# ML estimates for materials that may not exist

Na6SeSO [C2/m] by ML-r2SCAN+rVV10 => electron effective mass for density of states calculations 0.3 m_0
As2Te2O9 [R-3c] by ML-DFT (r2SCAN) => A^U 1.4
Ge7H3N2NaO6 [P3121] by ML-r2SCAN+rVV10 shifted to the HSE06 gap => ordinary refractive index at 589 nm 2.0
Au2PtF6 [P21/c] by ML-r2SCAN+rVV10 => estimated direct band gap 0.8 eV
ZnKLaP2 [P3m1] by ML-DFT (r2SCAN) => energy separation between the two lowest conduction bands 1.5 eV
Mo3Nb3Pu2La2Se12 [Cmc21] by ML-DFT (r2SCAN) => plasma frequency along the direction where it is lowest 0.3 eV
Zn2MgCaSe2S2 [I4mm] by ML-DFT (r2SCAN) => highest piezoelectric harvester figure of merit 2.5 GPa
BiCu3 [R-3m] by ML-DFT (r2SCAN) => interband imaginary permittivity ε″ at 1.5 eV 29
Mg2Pd6Ru [P42/mnm] by ML-DFT (r2SCAN) => interband ε2 averaged over 800–2500 nm 59
MgAgP [F-43m] by ML-hybrid DFT (HSE06) => refraction index 3.2
PdMg2Y [Cmcm] by ML-DFT (r2SCAN) => Debye sound velocity vD 2.7 km s⁻¹
CoK2S2 [Ibam] by ML-r2SCAN+rVV10 => maximum phonon gap width Δω_max 29 cm^-1